Values estimated by a neural network for known or invented materials (not first-principles results):

We ran ML-r2SCAN meta-GGA on Co2Zr6N (#14) and found that its electron-phonon resistivity at 300 K is 208 uOhm cm.
When Th3Cd2Co (Cmmm) is calculated with ML-r2SCAN meta-GGA, the electron-phonon resistivity at 300 K is 56 uOhm cm.